Approximate values: calculated results with some random noise added.

We consider a C dopant on an O site in ferroelectric orthorhombic HfO₂, for which the approximate DFT (r2SCAN) (+/−) charge transition level above the VBM is 2.3 eV.
Property: segregation energy relative to the bulk; system: gallium replacing silicon at site 1 (surrounded by 3 Ti and 3 Si) in atomic plane 1 of sample 11 of an amorphous Ti₀.₅₀Si₀.₅₀ contact on silicon; approximate r2SCAN (VASP, unrelaxed) value: about -0.87 eV.
Question: For the Al₀.₈₇₅Ga₀.₁₂₅As₀.₆₈₇₅P₀.₃₁₂₅/InGaP (In fraction 0.4375) heterojunction grown on GaAs(110), what is the conduction-band offset (In₀.₄₃₇₅Ga₀.₅₆₂₅P minus Al₀.₈₇₅Ga₀.₁₂₅As₀.₆₈₇₅P₀.₃₁₂₅) in approximate HSE06+SOC? Answer: 0.11 eV.
Here the barrier height ΦBp for the HfC/SiGe(110) metal-semiconductor junction (remark: this method failed its lab check) is given by approximate r2SCAN with HSE06 band edges as about 0.6 eV.
Our approximate HSE06+SOC estimate of the segregation energy relative to the bulk for As_Si at the a-Ti₀.₅₀(Si,Ge)0.50/Si₀.₅Ge₀.₅ contact (sample 12, plane 1, site 1, neighbours: 2 Ge, 2 Si) is about -1.36 eV.
The approximate DFT (r2SCAN) value of the ΔEm for 3D migration for vacancy-mediated Fe diffusion on the Ga sublattice in GaAs (q = -3, unpaired electrons: 5) is about 2.0 eV.
For a bilayer with Mo₀.₇₅W₀.₂₅Se₂ on top of MoSeTe, the conduction-band offset (Mo₀.₇₅W₀.₂₅Se₂ minus MoSeTe) expected from approximate r2SCAN+rVV10 with HSE06 band edges is about -0.7 eV.
With approximate hybrid DFT (HSE06), the (2+/+) charge transition level below the CBM for O on C's site next to a vacancy of C in C (Fd-3m) is about 5.0 eV.
If approximate DFT (r2SCAN) is used for vacancy-mediated Zn diffusion on the Cu sublattice in Cu, the resulting vacancy–solute binding energy (positive values indicate attraction) is 0.08 eV.
At the approximate HSE06+SOC level, the valence-band offset (MgS₀.₇₅Se₀.₀₆₂₅Te₀.₁₈₇₅ minus Zn₀.₁₂₅Mg₀.₈₇₅S₀.₉₃₇₅Te₀.₀₆₂₅) for the MgS₀.₇₅Se₀.₀₆₂₅Te₀.₁₈₇₅/Zn₀.₁₂₅Mg₀.₈₇₅S₀.₉₃₇₅Te₀.₀₆₂₅ heterojunction grown on InP(001) is about 0.1 eV.
Q: What is the approximate DFT (r2SCAN) energy change on moving the impurity from the main interface site to the Al site in the bulk of AlN for Si replacing Al or Ga at the interface of AlN grown on GaN(0001) (2.85·10¹⁴ at./cm²)? A: 0.52 eV.
Approximate hybrid DFT (HSE06) predicts the (4+/3+) charge transition level above the VBM for Al on Sn's site next to N on O's site in rutile SnO2 (P42/mnm) (remark: Al_Sn–N_O(+3) has rearranged away from the named sites) to be 0.9 eV.
